Output of a DFT surrogate for materials that may not exist

Q: What does ML-r2SCAN meta-GGA give for amorphous As64La36 oxynitride with 6% N (remark: a learned potential made the glass)?
A: The predicted bandgap energy with band tails included is 3.33 eV.

Q: What does ML-r2SCAN meta-GGA give for a MnSi3 electrode on amorphous SiO2 (remark: a learned potential made the glass; this method failed a lab check)?
A: The effective work function is 4.32 eV.